Surrogate-model predictions (not first-principles results)

compound  symmetry  system  functional  remark  result
BeN$_{4}$Si$_{2}$Zn  I-4  Tm$_{\mathrm{Zn}}$ defect  ML-HSE06  further charges may be stable; 4f levels left out  trap level E$_{t}$ − E$_{v}$ (+/0) 4.69 eV
CdGeP$_{2}$  Pna2$_{1}$  -  ML-r2SCAN+rVV10  without LO-TO splitting  top zone-centre optical mode 395 cm⁻¹
MgCu2O4  Pmmm  -  ML-r2SCAN  -  valence-band hole effective mass 2.61 m_0
amorphous HfO$_{2}$–CoGa interface  -  -  ML-r2SCAN  a learned potential made the glass; this method failed a lab check  WF_eff 3.96 eV